Estimates, from a fitted model

Columns: ML-estimated band gap [electron volts]; ML-estimated Debye temperature θ_D [K]; ML-estimated melting temperature T_m [kelvin]; ML-estimated formation enthalpy [eV per atom]; ML-estimated Knoop hardness [GPa]
Ga0.98Ni0.02P: 2.1 435 1593 -0.51 9.3
Cs4SbAs3Se7S: 1.6 131 762 -0.74 0.70
Fe3Ca4CsF18: 3.9 369 1160 -3.38 3.03
FeDyBa3O6: 2.3 340 1962 -2.95 5.8
Ca0.8Sr0.2Mn2Bi2: 0.27 189 1170 -0.37 1.82
K4Cd4SiF10O3: 5.4 318 1184 -2.62 2.31
BiCsTe2: 0.54 145 1031 -0.63 0.79
AgB4BrH3IN2: 3.2 207 685 -0.47 2.30
Gd0.98Eu0.01Tb0.01Al0.99In0.01O3 (Pnma, orthorhombic): 7.0 595 2259 -3.71 12.0
Hf0.78Ti1.22O4: 3.4 546 2185 -3.47 9.4
Ta0.05Nb1.95Se4O13: 3.6 296 946 -1.60 3.64
Rb1.96K0.04Zn5As4: 1.0 244 1215 -0.45 2.67
RuVO4 (Cmcm, orthorhombic): 0.58 485 1505 -1.78 10.0
LaTmSe3: 1.5 229 1818 -2.17 2.30
Al0.8Mn0.2N: 3.7 761 2126 -1.39 16.2
Na6Be3B4O12: 5.6 532 1383 -2.60 4.88
Rh0.1O0.9: 1.7 254 402 -0.12 2.86
Sn3KP3: 1.4 222 871 -0.31 2.26
LiV1.9P0.1O5: 1.3 464 1244 -2.49 5.3
Rb0.97Cs0.03Cl: 8.3 166 965 -2.25 0.109
Hg2Mo0.1W0.9O4: 2.7 180 875 -1.44 2.62
Tl0.85Cu0.15PbPSe4 (Pna2_1, orthorhombic): 1.5 142 813 -0.34 1.10
ZnGe2N2: 2.1 455 1257 -0.17 8.3
BBa2I2KO3: 5.1 170 1262 -2.58 2.05
LiBeLa0.25Fe0.75O3 (P-6): 2.5 598 1529 -2.48 7.9
CdSiSb2: 1.0 223 824 -0.03 4.16
BeGeAs2: 1.4 410 1392 -0.21 8.7
Cu0.8Ni1.2InVO6: 2.1 432 1496 -1.75 7.2
Rb2AgBiCl6 (Fm-3m): 2.7 164 770 -1.48 0.76
RuSe3: 0.69 289 1195 -0.46 5.2
Sr2As1.6Sb0.4S5: 2.0 248 1091 -1.19 1.34
O15Se3Si0.2Sr2Ti1.8: 3.3 387 1222 -2.05 4.49